The following values are all machine-learning estimates of the named functional's results, rather than calculations or measurements. Some random noise has been added.

We consider the dopant-decorated vacancy Bi2Ga2V in diamond-cubic Ge, for which the ML-predicted HSE06 total binding energy (fully separated minus clustered, neutral charge states throughout) is 4.57 eV.
For Na on Al's site next to interstitial vanadium in wurtzite AlN (P63mc), the association energy (positive = bound) for neutral defects at the ML-predicted HSE06 level of theory is about 7.3 eV.
[ML-predicted HSE06] The pair binding energy (positive if bound) for neutral pair from neutral constituents for H at the N position next to O at the N position in c-boron nitride is about 2.9 eV.
For a pair made of tungsten at an interstitial site and gold at an interstitial site in CuAu-I ordered In$_{0.5}$Ga$_{0.5}$As (an ordered alloy), we find the ML-predicted HSE06 association energy for neutral pair from neutral constituents (positive if bound) to be 0.9 eV.
This section concerns the Sn(100)/SrO(110) boundary decorated with B impurities at 1.2e15 cm⁻² (remark: this method failed a lab check: a work of adhesion's change between two substrates), whose work of separation (relaxed separated slabs minus the joined interface, per unit area, with the impurity on its preferred side) in ML-predicted r2SCAN+rVV10 is about 1.0 J/m2.
The ML-predicted HSE06 data give the interstitial-to-cluster binding energy for a dopant-vacancy complex of composition N4V in α-germanium with a single Pt interstitial attached (remark: all defects neutral) as 0.7 eV.
For a system consisting of interstitial Al at the NiAl/Ge(110) interface (remark: an idealized interface), the ML-predicted r2SCAN interface segregation energy (lowest-energy interface site minus semiconductor bulk site) is -2.6 eV.
In ML-predicted r2SCAN, the interface segregation energy (lowest-energy interface site minus semiconductor bulk site) associated with the B_Si substitutional defect in the interfacial region of Er3Si5/Si(110) (remark: an idealized interface) is about -0.58 eV.
Our ML-predicted HSE06 estimate of the interstitial trapping energy for diamond-cubic germanium (#227) containing an interstitial Hf atom attached to the dopant-decorated vacancy Mg3V (remark: all defects neutral) is 2.7 eV.
In the case of an Al_{Sc}-As_{O} pair in C-type scandium oxide, the Eb (energy cost of separating the pair) for neutral defects from ML-predicted HSE06 is about 0.8 eV.
Using ML-predicted HSE06, we find that the complex binding energy (neutral pair from neutral constituents, isolated defects minus complex) for the W_i–Ba_Si pair in zinc blende GeSi (F-43m, ordered alloy phase) is about 2.5 eV.
System: an oxygen–niobium defect pair (O_Te–Nb_i) in zinc-blende ZnTe; functional: ML-predicted HSE06; Eb (neutral defects, energy released on pairing): 1.6 eV.
Within ML-predicted r2SCAN, the segregation energy (best interface site versus semiconductor bulk, negative values favour pile-up) for the LaCu2/Si(111) heterointerface hosting one Mn atom in an interstitial position (remark: an idealized interface) comes to -1.3 eV.
The segregation energy (minimum dopant energy over interface sites minus its energy within the semiconductor) obtained with ML-predicted r2SCAN for Zn at a site normally held by Si located at the Si(100)/Mo3Ge boundary (remark: an idealized interface) is about -1.4 eV.
The ML-predicted HSE06 result for the pairing energy (positive means attraction) for neutral defects of a Ga dopant on a Si site next to a vanadium dopant on a Si site in zinc-blende SiGe (F-43m, an ordered alloy) is 1.2 eV.
